Surrogate-model predictions

[estimated r²SCAN+rVV10] BaO-terminated BaTiO3(001) covered by Co(0001) (remark: this method failed a lab check: a work of adhesion's change between two substrates): work of separation W_sep = 0.84 J/m²
[estimated r²SCAN+rVV10] cubic La(111) on top of ErNiSb(110) (remark: this method failed a lab check: work of separation): work of separation W_sep = 2.12 J/m²
[estimated r²SCAN+rVV10] bcc W(100) on top of TiB2(10-11): work of separation W_sep = 4.91 J/m²
[estimated r²SCAN+rVV10] BaAgP(10-10) on top of cubic CdSe(110): work of separation W_sep = 0.72 J/m²
[estimated r²SCAN+rVV10] SnO2-terminated BaSnO3(001) covered by Ce(001) (remark: this method failed a lab check: a work of adhesion's change between two substrates): work of separation W_sep = 2.97 J/m²
[estimated r²SCAN+rVV10] I4/mmm TaNi2(110) on Immm LiC(101) (remark: this method failed a lab check: work of separation): work of separation W_sep = 1.84 J/m²
[estimated r²SCAN+rVV10] I4/mmm BaO2(001) on Cc Ga2Se3(010): work of separation W_sep = 0.53 J/m²
[estimated r²SCAN+rVV10] BiTi8O7(010) on top of YCo5(10-10): work of separation W_sep = 2.75 J/m²
[estimated r²SCAN+rVV10] MoSi2(101) on top of SrSe(100) (remark: this method failed a lab check: work of separation): work of separation W_sep = 0.8 J/m²
[estimated r²SCAN+rVV10] SrTl(110) on top of FePt(100): work of separation W_sep = 2.57 J/m²
[estimated r²SCAN+rVV10] Al2TiO5(010) on top of hexagonal MoTe2(0001): work of separation W_sep = 0.36 J/m²
[estimated r²SCAN+rVV10] Ta2Ni(110) on top of ErNiSb(110) (remark: this method failed a lab check: work of separation): work of separation W_sep = 3.37 J/m²
[estimated r²SCAN+rVV10] MgTe2(100) on top of MnS(100): work of separation W_sep = 0.49 J/m²
[estimated r²SCAN+rVV10] YAg(110) on top of Ti(10-11): work of separation W_sep = 2.76 J/m²
[estimated r²SCAN+rVV10] BaZnF4(110) on top of CaPdF6(01-12): work of separation W_sep = 0.59 J/m²
[estimated r²SCAN+rVV10] Fm-3m TaC(100) on R-3m NaTmS2(10-14) (remark: this method failed a lab check: work of separation): work of separation W_sep = 0.81 J/m²